* tetragonal ordered Ba<sub>0.2</sub>Ca<sub>0.8</sub>O [I4/m]: ML-r2SCAN, without spin-orbit coupling, over all directions mean electron effective mass 0.62 m_e
* trigonal CdNiGeO<sub>4</sub> [P-3m1]: ML-r2SCAN+U mean electron effective mass 0.29 m_e